Surrogate-model predictions

When P6/mmm TiB2(10-11) on P63/mmc Dy(0001) is calculated with ML-predicted r²SCAN+rVV10, the work of separation is 3.4 J/m².
We ran ML-predicted r²SCAN+rVV10 on a BeSe(111)A/BaTiF$_6$(11-20) junction and found that its work of separation is 0.6 J/m².